Sr2Cu2Se3 [I4/m], (310) surface, from the bulk band edges by ML-HSE => ionisation energy 4.4 eV